Neural-network predictions for possibly hypothetical materials.

Crystal; Symmetry; Case; Theory; Ionisation energy [eV]
calcium manganite; P63/mmc; (21-30) face, from the bulk band edges; ML-r2SCAN+U; 6.29